Predictions of a model fitted to DFT for possibly hypothetical materials.

cubic Sn₂BiIrO₆ (P4₃32)
functional: ML-r2SCAN shifted to the HSE06 gap
direct absorption onset at α = 1 μm⁻¹: 2.21 eV

Cu₃TaTe₄(100)/BaSnO₃(110), coincidence cell 4
functional: ML-r2SCAN+rVV10
minimum interfacial distance: 1.91 Å